Crystal, Symmetry, Method, TD [K]
BeGa4P4S, R3m, ML-r2SCAN meta-GGA, 486
V-Zn-Bi-Na compound V4ZnBiNa2, No. 187, ML-r2SCAN meta-GGA, 248